Learned estimates of DFT results for possibly hypothetical materials (not first-principles results):

compound; symmetry; system; method; remark; result
TiSi2(010) (Fddd)/tetragonal ZrO2(100); -; -; ML-r²SCAN+rVV10 with HSE06 band edges; this method failed a lab check; electron injection barrier 1.29 eV
CsOH·4H2O; No. 14; (11-1) facet, from the bulk band edges; ML-DFT-HSE06; -; ionization potential (IP) 6.99 eV
amorphous Co81Sr10Fe9; -; -; ML-DFT-r2SCAN; a learned potential made the glass; volumetric mass density 7.45 g/cm3
TlMg2F5; No. 15; -; ML-DFT-HSE06; -; predicted bandgap energy 5.47 eV
Zn in Ru at 450 K; -; -; ML-DFT-r2SCAN; -; Gibbs free energy of grain boundary segregation -0.47 eV
ML PdSe2 in contact with NiSi2(111); -; -; ML-r²SCAN+rVV10; -; unrelaxed work of adhesion 1.84 J/m2
amorphous aluminum silicon oxide (Si/(Al+Si) = 0.21); -; -; ML-r²SCAN+rVV10; a learned potential made the glass; formation energy per atom -3.15 eV atom⁻¹
amorphous Hf66Co21Y13 oxide; -; -; ML-r²SCAN with HSE06's shift; "a learned potential made the glass; this method failed a lab check"; predicted Tauc gap 4.46 eV
ML HfS2 in contact with As(0001); -; -; ML-r²SCAN+rVV10 with HSE06 band edges; this method failed a lab check; electron injection barrier 0.24 eV
Nb3Ca gate on a-SiO2; -; -; ML-DFT-r2SCAN; "a learned potential made the glass; this method failed a lab check"; effective work function 3.03 eV
LaSc0.25Al0.75O3/KSbO3 (substrate: PrScO3(001)); -; -; an ML model of a dielectric-dependent hybrid+SOC; this method failed a lab check; CBM of KSbO3 relative to LaAl0.75Sc0.25O3 -4.04 eV
Zr5Sn3; No. 193; -; ML-DFT-r2SCAN; -; bulk modulus B_0 113 GPa
MgCaF6; P-1; -; ML-r²SCAN+U; -; conduction-band effective mass 9.5 mₑ
CaTi0.75Hf0.25O3/Ca0.5Ba0.5ZrO3 (substrate: BaTiO3(001)); -; -; an ML model of a dielectric-dependent hybrid+SOC; this method failed a lab check; CBM of Ba0.5Ca0.5ZrO3 relative to CaHf0.25Ti0.75O3 1.22 eV
Li4Mg3ZnGe3S12; Cmce; -; ML-r²SCAN+rVV10; -; shear modulus 20.3 GPa
ML WS2–a-ZrO2 interface; -; -; ML-r²SCAN with hybrid band edges; "a learned potential made the glass; this method failed a lab check"; CBM of ZrO2 relative to WS2 1.41 eV